Surrogate-model predictions

| compound | theory | remark | work of separation [J/m²] |
|---|---|---|---|
| Fm-3m DyH2(111) on I4/mcm Ni2B(211) | ML-r2SCAN+rVV10 | - | 2.75 |
| orthorhombic PtSi(101)/zircon-type HfSiO4(100) junction | ML-r2SCAN+rVV10 | this method failed a lab check: work of separation | 0.9 |